# Estimates from a network trained on simulations for possibly hypothetical materials (not calculations)

Task: estimate the ML-HSE06 result for a vacant H site in C7H8O2S (P-1) (remark: further charges may be stable).
Answer: (0/−) thermodynamic transition level above the valence band edge 3.29 eV